ML estimates for possibly hypothetical materials:

Q: What does ML-r2SCAN give for the (100) Bi1 O4 Ta1 surface [P2_1]?
A: The ionization potential (IP) is 6.63 eV.

Task: estimate the ML-r2SCAN result for Al1 O5 Rh1 Zr1 [Cc].
Answer: electronic dielectric constant 5.47

Q: What does ML-r2SCAN+U give for Co1 Cu1 F6 Ni1 [C2/c]?
A: The formation enthalpy is -2.10 eV per atom.

Task: estimate the ML-r2SCAN+U result for the (01-12) surface of CuCoO3 [R-3] (from the bulk band edges).
Answer: ionization potential (IP) 6.37 eV